Values estimated by a neural network for real and hypothetical materials (not simulated directly).

According to ML-DFT-r2SCAN, amorphous silicon aluminum scandium oxynitride (Si<sub>0.61</sub>Al<sub>0.22</sub>Sc<sub>0.17</sub>O<sub>1.203</sub>N<sub>0.401</sub>) (remark: a learned potential made the glass) has a formation energy of -2.55 eV/atom.

At the ML-DFT-r2SCAN level, Sr6LaLu(BO3)6 (R-3) (remark: without LO-TO splitting) shows a highest zone-center phonon of 1328 cm-1.

At the ML-r2SCAN+rVV10 level, amorphous Zr64La30B6 oxynitride with 11% N (remark: a learned potential made the glass) shows a formation energy of -3.41 eV/atom.

According to ML-r2SCAN+rVV10 with HSE06 band edges, IrO<sub>2</sub>(100) on a ZnGa<sub>2</sub>O<sub>4</sub>(100) substrate (remark: this method failed a lab check) has an electron barrier of 1.44 eV.

According to ML-DFT-r2SCAN, monoclinic Y<sub>2</sub>Mg<sub>4</sub>Zr<sub>2</sub>TiAu<sub>5</sub> (Pm, no. 6) (remark: without LO-TO splitting) has a highest zone-center phonon of 267 cm-1.

According to ML-DFT-r2SCAN, Rh3Zn11 (Cmmm) has a bulk modulus of 132 GPa.

According to an ML model of a dielectric-dependent hybrid with spin–orbit coupling, the β-Al<sub>0.25</sub>Ga<sub>1.75</sub>O<sub>3</sub>/β-Ga<sub>2</sub>O<sub>3</sub> interface grown on β-Al<sub>0.75</sub>In<sub>0.25</sub>GaO<sub>3</sub>(010) (remark: this method failed a lab check) has a hole barrier from the first layer into the second of 0.03 eV.

At the ML-DFT-PBEsol level, trigonal LiCa<sub>2</sub>C<sub>12</sub>Pt (P-3m1, no. 164) shows a resistivity at 300 K of 6.9 μΩ cm.

At the ML-DFT-r2SCAN level, cubic LiSn<sub>2</sub> (Pa-3, no. 205) shows a plasma frequency of 4.82 eV.

According to ML-r2SCAN+rVV10, a-As<sub>0.37</sub>Ga<sub>0.34</sub>Te<sub>0.29</sub> (remark: a learned potential made the glass) has a Young's modulus of 38.9 GPa.

At the ML-DFT-HSE06 level, substitutional iridium on the magnesium site (Ir<sub>Mg</sub>) in rhombohedral MgRh<sub>2</sub>RuO<sub>6</sub> (R3, no. 146) (remark: further charges may be stable) shows a transition level above valence band (0/-1) of 1.84 eV.

At the ML-DFT-HSE06 level, HgGe2Pb2O7 (P-1) shows a predicted band gap of 3.50 eV.

According to ML-r2SCAN+rVV10, a-In<sub>0.52</sub>Sn<sub>0.26</sub>Al<sub>0.13</sub>B<sub>0.09</sub>O<sub>1.63</sub> (remark: a learned potential made the glass) has a Young's modulus of 113 GPa.

At the ML-DFT-r2SCAN level, the (111) facet of tetragonal Mo<sub>3</sub>Pt<sub>2</sub>Rh<sub>3</sub> (P4/mmm, no. 123) shows a surface energy of 2.63 J/m2.

According to ML-r2SCAN+rVV10, the Au(001)/Nb-terminated Nb<sub>2</sub>AlC(0001) interface (remark: this method failed a lab check) has a work of separation of 4.33 J/m².

According to ML-r2SCAN+U, monoclinic Ra<sub>3</sub>Co<sub>2</sub>SiO<sub>9</sub> (P2, no. 3) has an electron effective mass of 15.2 m_e.